Estimates only: a machine-learned model predicted what each named method would give, and no value below is a calculation or measurement. Some random noise has been added.

We consider the Ta_Ge substitutional defect and Sc substituting for Ge side by side in SiGe, ordered as zinc blende (the real alloy is random), for which the ML-predicted HSE06 pair binding energy (neutral charge states, negative if unbound) is 1.6 eV.
We consider interstitial N as a nearest neighbour of substitutional Ni on the Si site in silicon (remark: all defects neutral), for which the ML-predicted HSE06 binding energy is about 1.6 eV.
Note that the ML-predicted HSE06 binding energy (cost of moving the two defects far apart, all species neutral) for Nb at an interstitial site next to vanadium occupying one Si site in SiGe (F-43m) is about 1.81 eV.
Using ML-predicted HSE06, we find that the neutral-state binding energy for substitutional Y on the Ge site adjacent to substitutional vanadium on the Ge site in germanium is 3.1 eV.
Applied to a single Cu atom replacing Ge as a nearest neighbour of one Zr atom in place of a host Ge atom in Ge, ML-predicted HSE06 gives the complex binding energy (sum of the two neutral formation energies minus that of the neutral pair) as about 1.21 eV.
Question: For one H atom in an interstitial position attached to a single BeV defect in germanium, what is the sequential binding energy (energy with which the preformed neutral cluster holds one further neutral interstitial) in ML-predicted HSE06? Answer: 2.1 eV.
ML-predicted HSE06 sequential binding energy (energy with which the preformed neutral cluster holds one further neutral interstitial) for a vacancy decorated with four N on adjacent substitutional sites in Ge (Fd-3m) after capturing interstitial Zn: 2.2 eV.
We consider C at an interstitial site trapped by a cluster of two Ga substituted next to a vacancy in germanium, for which the ML-predicted HSE06 interstitial trapping energy (energy before capture minus energy after, neutral charge states throughout) is 5.21 eV.
Our ML-predicted HSE06 estimate of the pair binding energy (neutral charge states, negative if unbound) for germanium containing B on the Ge sublattice and the Ag interstitial as nearest neighbours is 0.7 eV.
